Crystal & Space group & Method & ε(0) \\
\hline
Sr2ZnAsP & R-3m & ML-r²SCAN and r²SCAN+rVV10 & 16.0 \\
SmCs$_{3}$As$_{2}$O$_{8}$ & C2 & ML-r2SCAN meta-GGA & 10.1 \\